Approximate values from a learned model for materials that may not exist (not simulated directly)

ML-r²SCAN+rVV10 gives a-Ge₂₃Sb₁₃Se₆₄ (at.%) (remark: a learned potential made the glass) a Young's modulus of 16.5 GPa.

ML-r²SCAN+rVV10 gives amorphous Al35Si31Y17Hf17 oxide (remark: a learned potential made the glass) a Young's modulus of 110 GPa.

ML-r²SCAN+rVV10 gives a-Li₂O–SiO₂–HfO₂ (50.4 mol% Li₂O, 33.1 mol% SiO₂, 16.5 mol% HfO₂) (remark: a learned potential made the glass) a Young's modulus of 85 GPa.

ML-r²SCAN+rVV10 gives amorphous Zr49Ga30Hf21 oxide (remark: a learned potential made the glass) a Young's modulus of 134 GPa.

ML-r²SCAN+rVV10 predicts that a-As₃₁Sb₂₃Te₄₂Se₄ (at.%) (remark: a learned potential made the glass) has a Young's modulus of 21.5 GPa.

ML-r²SCAN+rVV10 gives amorphous Hf70Nb21La9 oxide (remark: a learned potential made the glass) a Young's modulus of 126 GPa.

ML-r²SCAN+rVV10 predicts that a-Ti₁₆Te₅₄S₃₀ (at.%) (remark: a learned potential made the glass) has a Young's modulus of 23.4 GPa.

ML-r²SCAN+rVV10 gives a-Al₂O₃–La₂O₃–Y₂O₃ (43 mol% Al₂O₃, 36 mol% La₂O₃, 21 mol% Y₂O₃) (remark: a learned potential made the glass) a Young's modulus of 99 GPa.

ML-r²SCAN gives Zr₆₁Fe₉B₃₀ metallic glass (at.%) (remark: a learned potential made the glass; the modulus is about 15% above a fully relaxed glass's) a Young's modulus of 110 GPa.

ML-r²SCAN+rVV10 gives a-P₂O₅–Al₂O₃–TiO₂ (33.9 mol% P₂O₅, 27.4 mol% Al₂O₃, 38.7 mol% TiO₂) (remark: a learned potential made the glass) a Young's modulus of 77 GPa.

ML-r²SCAN+rVV10 predicts that a-In₂O₃–Na₂O–TiO₂ (58.7 mol% In₂O₃, 24.8 mol% Na₂O, 16.5 mol% TiO₂) (remark: a learned potential made the glass) has a Young's modulus of 85 GPa.

ML-r²SCAN+rVV10 gives a-Ga₀.₈Sr₀.₁₂Zr₀.₀₈O₀.₇₄N₀.₄₉ (remark: a learned potential made the glass) a Young's modulus of 115 GPa.

ML-r²SCAN+rVV10 gives a-ZnO–In₂O₃–Nb₂O₅ (61.1 mol% ZnO, 19.4 mol% In₂O₃, 19.4 mol% Nb₂O₅) (remark: a learned potential made the glass) a Young's modulus of 92 GPa.

ML-r²SCAN+rVV10 predicts that a-Ta₀.₆P₀.₄O₂.₀₁N₀.₃₃ (remark: a learned potential made the glass) has a Young's modulus of 86 GPa.

ML-r²SCAN+rVV10 gives amorphous Hf66Zn25Al9 oxide (remark: a learned potential made the glass) a Young's modulus of 137 GPa.

ML-r²SCAN+rVV10 gives amorphous In17Te67Se16 (remark: a learned potential made the glass) a Young's modulus of 21.9 GPa.